Surrogate-model predictions

compound & space group & system & functional & remark & result \\
\hline
α-aluminum oxide & R-3c, no. 167 & complex of La substituting for Al and Li substituting for Al & ML-estimated hybrid DFT (HSE06) & shallow levels aren't counted & transition level above valence band (+2/+1) 0.29 eV \\
SiO2 & P3221 & Te migration by the interstitial mechanism, α-quartz, charge +2 & surrogate DFT (r2SCAN) & - & migration barrier 0.61 eV \\
wurtzite aluminum nitride & - & complex of Be substituting for Al and P substituting for N & surrogate hybrid DFT (HSE06) & - & binding energy (positive if they attract) (Be_Al(-1) + P_N(0) → Be_Al–P_N(-1)) 0.53 eV \\
cubic carbon & Fd-3m, no. 227 & complex of an interstitial Co atom and an interstitial N atom & estimated hybrid DFT (HSE06) & - & binding energy (positive if they attract) (Fermi level at the conduction band's bottom) 1.88 eV \\
sinoite (disilicon dinitride oxide) & - & complex of Nb substituting for Si and P substituting for N & surrogate hybrid DFT (HSE06) & - & binding energy (positive if they attract) (Nb_Si(+1) + P_N(+1) → Nb_Si–P_N(+2)) -0.33 eV \\
diamond cubic silicon & - & complex of substitutional Zn and an interstitial Mn atom & ML-hybrid DFT (HSE06) & - & binding energy (positive if they attract) (between neutral defects) 2.65 eV \\
cubic gallium phosphide & F-43m, no. 216 & interstitial Sn (Sn_i) diffusion, zinc-blende, 2+ charge state & estimated hybrid DFT (HSE06) & - & migration barrier 1.39 eV \\
cubic copper(I) oxide & Pn-3m, no. 224 & interstitial vanadium diffusion, cuprite, 4+ charge state & ML-hybrid DFT (HSE06) & - & migration barrier 0.74 eV \\
cubic indium(III) oxide & Ia-3, no. 206 & interstitial W (W_i) diffusion, bixbyite, 4+ charge state & estimated hybrid DFT (HSE06) & - & migration barrier 1.68 eV \\
β-silicon nitride & P63/m, no. 176 & complex of B substituting for Si and C substituting for Si & estimated hybrid DFT (HSE06) & - & binding energy (positive if they attract) (B_Si(0) + C_Si(+1) → B_Si–C_Si(+1)) 0.91 eV \\
monoclinic HZO & Pc, no. 7 & complex of Be substituting for Hf and W substituting for Hf, alloy in an ordered configuration & ML-estimated hybrid DFT (HSE06) & shallow levels aren't counted & transition level above valence band (+3/+2) 0.61 eV \\
m-zirconium dioxide & - & complex of Ag substituting for Zr and an interstitial Mn atom & ML-estimated hybrid DFT (HSE06) & shallow levels aren't counted & transition level above valence band (-3/-4) 5.19 eV \\